{"formula": "Sc2In2GaFeF18", "sg": "Pc", "case": "(10-2) surface", "xc": "ML-DFT (r2SCAN)", "VBM depth below vacuum [eV]": 9.16}
{"formula": "AlCsPo₂", "sg": "#140", "xc": "ML-DFT (r2SCAN)", "modulus of rigidity [GPa]": 9.3}
{"formula": "GeLaSiTe₂", "sg": "#107", "xc": "ML-DFT (r2SCAN)", "heat of formation [eV/atom]": -0.66}
{"formula": "Br₈Mn₃V", "sg": "#166", "xc": "ML-hybrid DFT (HSE06)", "ion-clamped dielectric constant": 3.66}
{"formula": "Ga(010) on GeO2(110) (rutile structure)", "xc": "ML-r²SCAN+rVV10", "remark": "this method failed a lab check", "ideal work of separation [J/m2]": 1.31}
{"formula": "Li₅N", "sg": "#47", "xc": "ML-DFT (r2SCAN)", "room-temperature resistivity [micro-ohm cm]": 13.1}
{"formula": "amorphous Zr16Te64S20", "xc": "ML-r²SCAN with HSE06's shift", "remark": "a learned potential made the glass; this method failed a lab check", "estimated Tauc band gap [eV]": 0.77}
{"formula": "trigonal Te(101̄0)/orthorhombic GeS(100) interface", "xc": "ML-r²SCAN+rVV10", "remark": "this method failed a lab check", "ideal work of separation [J/m2]": 0.32}
{"formula": "hexagonal Na₃P(0001)/orthorhombic Sc₂S₃(001) heterojunction", "xc": "ML-r²SCAN+rVV10 with HSE06 band edges", "valence band offset ΔEv (positive if lower in Sc₂S₃) [eV]": 1.13}
{"formula": "K4PtAs2", "sg": "R-3m", "xc": "ML-r²SCAN+rVV10", "valence-band hole effective mass [m_0]": 3.4}
{"formula": "Hf2N2S", "sg": "P-3m1", "case": "interstitial H, in the growth that favours it most", "xc": "ML-r²SCAN with HSE06 band edges", "remark": "further charges may be stable", "E_form (EF at midgap) [eV]": 1.44}
{"formula": "P63/mmc Pt2Si3(0001) on P63/mmc K3Sb(0001), fit 2", "xc": "ML-r²SCAN+rVV10 with HSE06 band edges", "remark": "this method failed a lab check", "φBn [eV]": 0.11}
{"formula": "Rb₄SiSnTe₆", "sg": "#1", "xc": "ML-r²SCAN+rVV10", "modulus of rigidity [GPa]": 5.2}
{"formula": "C₁₀H₈N₂O", "sg": "#2", "xc": "ML-r²SCAN+rVV10", "me* [m_0]": 5.2}
{"formula": "YB-terminated YB₂(112̄1) with a Rh(001) overlayer", "xc": "ML-r²SCAN+rVV10", "remark": "this method failed a lab check", "ideal work of separation [J/m2]": 4.63}
{"formula": "K2SrTi2Fe4Te9", "sg": "Fdd2", "xc": "ML-r²SCAN+rVV10", "me* [m_0]": 3.3}